- CuNiSbS3 (P212121), Pm on Ni's site: ML-HSE (remark: further charges may be stable; 4f levels left out) ε(1+/0) − E_v 1.04 eV
- Ba(OH)Br (Pnma, no. 62), Fe incorporated on the H sublattice: ML-HSE (remark: further charges may be stable) ε(1+/0) − E_v 2.77 eV